Estimated by a model fitted to DFT

With surrogate HSE06, we obtain for Be on Zn's site next to interstitial N in zinc-blende ZnTe (remark: shallow levels aren't counted) a thermodynamic +1/0 level above the valence band of 0.18 eV.